These calculated values have been blurred a little, so none is exact

Task: estimate the approximate HSE06 result for a nearest-neighbor pair of an O interstitial and a S atom occupying an O site in monoclinic HfO2 (P21/c) (remark: S_O–O_i(+6) has rearranged away from the named sites; S_O–O_i(+6) may not be converged; S_O–O_i(+4) has rearranged away from the named sites).
Answer: +6/+4 thermodynamic level below the CBM 4.52 eV